C₃H₅Cl₄LiO₆ (P-1, no. 2) by ML-r2SCAN+rVV10 → effective mass of holes 11 m_0
RbZnPO₄ (rubidium zinc phosphate) (P2₁/c, no. 14), Zn on the Rb site by ML-HSE06 (remark: further charges may be stable) → transition level ε(+1/0) measured from the VBM 3.8 eV
ZrRhCu₂ (P1, no. 1) by ML-r²SCAN → Drude plasma frequency 3.3 eV
RbPbPO4 (Pnma) by ML-r²SCAN → effective mass of holes 3.2 m_0
Ca₃PbF₈ (I4/mmm, no. 139) by ML-r²SCAN → effective mass of holes 2.8 m_0
NbPt on a ZrO₂ substrate, interfacial oxygen 7 nm⁻² by ML-r²SCAN (remark: a learned potential made the glass; this method failed a lab check) → effective work function 4.5 eV
Ca₂CrO₄S (Pbcm, no. 57) by ML-r2SCAN+U (remark: without LO-TO splitting) → highest optical phonon frequency at Γ 906 1/cm
non-crystalline B₄₃Co₃₂Si₂₅ by ML-r²SCAN (remark: a learned potential made the glass) → formation energy 0.0 eV per atom